# Values estimated by a neural network for possibly hypothetical materials

1. TiN (Fm-3m): ML-r2SCAN+rVV10 total magnetic moment per atom 0.00 μB per atom
2. palladium platinum silicide Pd5Pt10Si16 (P321, trigonal): ML-r2SCAN meta-GGA phonon free energy at 200 K 21 meV/atom
3. La-Zr-Ir compound LaZrIr (Imma, orthorhombic): ML-r2SCAN meta-GGA absorptive part of the interband relative permittivity at 2 eV 20
4. Ca3Te2Se (P63/mmc, hexagonal): ML-r2SCAN+rVV10 E_form (SOC) -2.0 eV per atom
5. La-Co-Ga compound La3CoGa (P21/m, monoclinic): ML-r2SCAN meta-GGA C13 29 GPa
6. potassium iron oxide K4Fe2O5 (P21/c, monoclinic): ML-r2SCAN meta-GGA phonon free energy at 1000 K -306 meV/atom
7. SnZr4C2Sb (P-6m2, hexagonal): ML-r2SCAN meta-GGA reflectivity at 633 nm 51 %
8. sodium cerium silver selenide NaCeAgSe3 (Pca21, orthorhombic): ML-r2SCAN+rVV10 shifted to the HSE06 gap direct optical absorption coefficient α at λ = 589 nm 23 per μm
9. magnesium zinc tin fluoride MgZnSnF6 (P312, trigonal): ML-r2SCAN meta-GGA electron polaron binding energy Ep 204 meV
10. Nd2CuB8O16 (P21/c), at 300 K: ML-r2SCAN meta-GGA wave-like tunneling share of κL in percent 14
11. CdBeZr2Ge2O10 (C2/c, monoclinic): ML-r2SCAN + SOC k-linear conduction-band spin-splitting coefficient 0.000 eV Å
12. silver chromium fluoride AgCrF5 (Imm2, orthorhombic): ML-r2SCAN+U+rVV10 shifted to the HSE06 gap refractive index in the long-wavelength limit 1.8
13. cesium lithium thorium bromide CsLiThBr6 (P-31c, trigonal): ML-HSE06 hybrid DFT estimated smallest direct gap 5.7 eV
14. ZnCaPF (P4/nmm, tetragonal), (102) face: ML-r2SCAN meta-GGA energy of filled surface states above the top of the valence band 0.22 eV
15. tungsten oxide W4O5 (I4/m, tetragonal): ML-HSE06 hybrid DFT estimated smallest direct gap 0.8 eV
16. Tl3PS3 (R3m, rhombohedral): ML-r2SCAN+rVV10 bulk modulus divided by modulus of rigidity 2.7
17. Ca-Ga-In compound Ca5Ga2In (I4/mcm, tetragonal): ML-r2SCAN meta-GGA ρλ product along the least favorable axis 42 ×10⁻¹⁶ Ω m²
18. potassium sodium thorium selenide K2Na2ThSe4 (C2/m, monoclinic): ML-HSE06 hybrid DFT estimated smallest direct gap 3.1 eV
19. Al0.5625Ga0.4375As/Hg0.25Cd0.75S0.9375Se0.0625 on InP(001): ML-HSE06 + SOC estimated band gap Eg of the second layer 1.5 eV
20. Cr-Cu-W compound CrCuW2 (Pmmn, orthorhombic): ML-r2SCAN meta-GGA magnon bandwidth 401 meV
21. Co-Zn-Sn compound Co2ZnSn (Fm-3m, cubic): ML-r2SCAN meta-GGA universal anisotropy 1.3
22. CoMn4Sb2S8 (Pmmn, orthorhombic): ML-r2SCAN meta-GGA equivalent Debye temperature for the first phonon frequency moment 367 K
23. magnesium rhodium germanide Mg2Rh3Ge (Cmmm, orthorhombic): ML-r2SCAN meta-GGA absorptive part of the interband relative permittivity at 0.75 eV 27
24. YCaTeSe (F-43m, cubic): ML-r2SCAN meta-GGA reflectivity at 550 nm 7 %
25. strontium gadolinium oxide Sr8Gd2O (C2/m, monoclinic): ML-r2SCAN+rVV10 C66 11 GPa
26. In4GeGaAl2 (R-3m, rhombohedral): ML-r2SCAN meta-GGA reflectivity at 650 nm 84 %
27. CrAsSe4 (C2/m): ML-r2SCAN+rVV10 Debye sound velocity vD 2.0 km s⁻¹
28. platinum nickel antimonide Pt2NiSb (P4/mmm, tetragonal): ML-r2SCAN meta-GGA universal anisotropy 0.7
29. magnesium ruthenium oxide Mg4Ru2O9 (P321, trigonal): ML-r2SCAN and HSE06 highest electromechanical coupling k² in the thickness-shear mode 0 %
30. lithium copper vanadium oxide Li2CuV2O7 (C2/c, monoclinic): ML-r2SCAN meta-GGA separation between the lowest conduction band and the next one of the same spin 0.1 eV
31. iron aluminum silicide Fe5AlSi2 (I4/mcm, tetragonal): ML-r2SCAN meta-GGA saturation magnetization 1.19 T
32. Cr-Zn-Rh compound CrZnRh2 (I-4m2, tetragonal): ML-r2SCAN meta-GGA mean-field ordering temperature 568 K